ML-DFT-r2SCAN gives a TiPt8/ZnO(10-10) stack an interfacial energy of 1.0 J m-2.

ML-DFT-r2SCAN predicts that triclinic CuFe2GeO6 (No. 1) has an electron effective mass of 7 m_e.

ML-DFT-r2SCAN gives amorphous Hf66Zr24Mo10 oxide (remark: a learned potential made the glass) a static dielectric constant of 20.

ML-DFT-r2SCAN gives rhombohedral Ca10GaFe2Os4W2 (No. 146) an estimated energy band gap of 0.0 eV.

ML-r²SCAN+rVV10 predicts that non-crystalline 50Al2O3–36B2O3–14P2O5 (mol%) (remark: a learned potential made the glass) has a ρ of 2.5 g/cc.

ML-DFT-r2SCAN gives amorphous Zr64N31H5 at 2.503 g/cm³ (remark: a learned potential made the glass) a static dielectric constant of 17.

ML-r²SCAN+rVV10 gives the Pm-3m PrCd(110)/I4/m Ba2CaWO6(112) interface (remark: this method failed a lab check) a W_sep of 1.7 J m-2.

ML-r²SCAN+rVV10 predicts that 1L-WSSe (S side down) in contact with Ag(111) has an ideal work of separation (unrelaxed) of 0.6 J m-2.

ML-DFT-r2SCAN gives Ti7Rh (P4132) (remark: without LO-TO splitting) a highest phonon wavenumber at q = 0 (without LO–TO splitting) of 303 1/cm.

ML-DFT-HSE06 predicts that monoclinic NaBiO2 (No. 9) has an estimated energy band gap of 2.4 eV.

ML-r²SCAN+rVV10 gives the R-3m AgInO2(01-12)/Pm-3m BaSnO3(110) interface, fit 3 (remark: this method failed a lab check) a W_sep of 1.3 J m-2.

ML-DD-RSH-CAM predicts that Te substituting for As (Te_As) in monoclinic Sr2Zn2As3 (No. 12) (remark: further charges may be stable) has a (0/+1) defect level above the top of the valence band of 0.6 eV.

ML-r²SCAN+rVV10 predicts that tetragonal ZrSc5In2Sn2Sb8 (No. 129) has a Drude plasma energy ħΩ_p of 3.9 eV.

ML-DFT-HSE06 predicts that non-crystalline Ge16Si5Ga6Se73 (remark: a learned potential made the glass) has an estimated E_g excluding tail states of 2.3 eV.

ML-DFT-r2SCAN predicts that the (01-12) surface of CTaN3 (R3c) has a surface energy γ of 0.9 J m-2.

an ML model of the study of adsorption in HSE06 (starting from r²SCAN's structures) predicts that trigonal CaZn2P2(10-11) surface (No. 164) has an energy of adsorption of CO from the Heyd–Scuseria–Ernzerhof (HSE06) functional of -0.3 eV.